Surrogate-model predictions

ML-predicted HSE06 gives B on Hf's site next to Te on O's site in HfO2 [Pca21] a binding energy of the pair in charge state -1 of 2.22 eV.
ML-estimated HSE06 gives an interstitial Ni atom and the Ba-on-Ga substitution side by side in wurtzite GaN a binding energy at E_F = mid-gap of 0.91 eV.
surrogate HSE06 gives the Ga_C-Ga_Si pair in 4H-SiC a binding energy of the complex formed via Ga_C(+2) + Ga_Si(0) → Ga_C–Ga_Si(+2) of 1.44 eV.